Learned estimates of DFT results for real and hypothetical materials:

When amorphous silicon magnesium aluminum oxide (Mg/(Si+Mg+Al) = 0.28, Al/(Si+Mg+Al) = 0.21) is calculated with ML-r2SCAN+rVV10 (remark: a learned potential made the glass), the Young's modulus is 92 GPa.
When Co2FeIn [P2/c, monoclinic] is calculated with ML-r2SCAN, the energy of formation is 0.05 eV per atom.
We ran ML-r2SCAN on a ZrZn/InGaP2 (001) stack and found that its interface energy is -0.61 J/m².
When CsMo2O8Y [Pccm, orthorhombic] is calculated with ML-G0W0 with spin-orbit coupling, the predicted band gap is 6.13 eV.
We ran ML-r2SCAN+rVV10 with HSE06 band edges on PtO2 (110) contacted by TaO2 (100) (remark: this method failed a lab check) and found that its electron barrier is 0.90 eV.
We ran ML-r2SCAN on the (100) facet of F12Mg4NaRh [I4_1md, tetragonal] and found that its surface energy is 0.78 J/m².
When Co6Mn5Si [Immm, orthorhombic] is calculated with ML-r2SCAN, the energy of formation is -0.23 eV per atom.
We ran ML-r2SCAN+U on the neutral V_O defect in C16H18O2 [C2/c, monoclinic] (O-rich limit) and found that its defect formation energy is 3.45 eV.